# Learned estimates of DFT results for known or invented materials (not calculations)

monoclinic As3Ba4N4SbZn4 (No. 6); ML-r²SCAN+rVV10; heat of formation: -0.72 eV per atom
tetragonal Ga2Ti (No. 136), Ga–Ti antisite pair, charge: 0; ML-DFT (r2SCAN); energy required to interchange two atoms on nearby lattice sites: 2.23 eV
cubic ORhTe (No. 216); ML-DFT (r2SCAN); heat of formation: -0.51 eV per atom
tetragonal Li4CS2O7·2H2O (No. 81), neutral V_C, μ_C at the C-rich limit; ML-r²SCAN+rVV10; energy of formation: 0.34 eV
stack of two BaCuAsBr monolayers; ML-r²SCAN+rVV10 (remark: this method failed a lab check); interfacial work of separation: 0.308 J/m2
I4/mmm Pt2Si(101) on Pnnm In4Se3(010); ML-r²SCAN+rVV10 with HSE06 band edges (remark: this method failed a lab check); ΦBn: 0.29 eV
monoclinic CdLu4Se3 (No. 10); ML-r²SCAN+rVV10; G: 40.1 GPa
tetragonal ordered ZnTe0.2S0.8 (No. 119), V_Te, at the allowed chemical potentials that minimize its formation energy; ML-r²SCAN+rVV10 with HSE06 band edges (remark: further charges may be stable); E_form (EF at midgap): 1.36 eV